# A fitted model's guesses for possibly hypothetical materials (not first-principles results)

When cubic HfN(100)/matlockite-type BaHBr(001) is calculated with ML-r²SCAN+rVV10 with HSE06 band edges (remark: this method failed a lab check), the Ec − EF at the interface is 0.25 eV.

When K2SiSb4H8O15 (space group P4/m) is calculated with ML-r2SCAN (remark: without LO-TO splitting), the maximum zone-center phonon frequency (no LO-TO splitting) is 3775 cm⁻¹.

When InPtRu2Ta4 (space group R-3m) is calculated with ML-r2SCAN, the free-carrier plasma frequency is 3.56 eV.

When ordered ZrGa0.5Al1.5(0001) surface (space group R-3m) is calculated with ML-r2SCAN, the E_surf is 1.72 J/m².

When amorphous B74Si15W11 oxide is calculated with ML-r²SCAN+rVV10 (remark: a learned potential made the glass), the Young's modulus is 32.6 GPa.

When Cu on Al's site in ZnAlSbTe (space group R3m) (in the growth that favours it most) is calculated with ML-r²SCAN+rVV10 with HSE06 band edges (remark: further charges may be stable), the midgap formation energy is 0.77 eV.

We ran ML-r²SCAN+rVV10 with HSE06 band edges on arsenic incorporated on the selenium sublattice in Cd3Se2S (space group Cc) (growth conditions most conducive to defect formation) (remark: further charges may be stable) and found that its midgap formation energy is 1.03 eV.

When CoLi2F4 (space group P-4n2) is calculated with ML-r²SCAN+U, the estimated band gap is 4.04 eV.

We ran ML-r2SCAN on Y2In on a Ge(111) substrate and found that its energy per unit interface area is -1.14 J/m².

When CuSe2 on a Ga2AsSb(001) substrate is calculated with ML-r²SCAN with HSE06 band edges (remark: this method failed a lab check), the Ec − EF at the interface is 0.20 eV.

We ran ML-r²SCAN, quasi-harmonic to first order on Na4Sr3Ge2N6 (space group Cm) and found that its mean linear thermal expansion coefficient at 300 K from r2SCAN is 15.1 10⁻⁶/K.

We ran ML-HSE06 on Hf6Ta2SnTe4O28 (space group P321) and found that its ε_inf is 4.30.

When Mn16H11ClN2OS2 (space group P-1) is calculated with ML-r²SCAN+rVV10, the effective mass of electrons is 2.03 m₀.

We ran ML-r²SCAN+rVV10 on the (100) surface of BeCr3Te4 (space group P-43m) and found that its electron work function is 4.79 eV.

We ran ML-r²SCAN with HSE06 band edges on oxygen incorporated on the arsenic sublattice in Ga3AgAs2Se2 (space group P-4m2) (remark: further charges may be stable) and found that its E(+/0) - E_VBM is 0.78 eV.

We ran ML-r2SCAN on LiInGe2N4 (space group I-4) and found that its electronic dielectric permittivity εel (r2SCAN meta-GGA) is 5.50.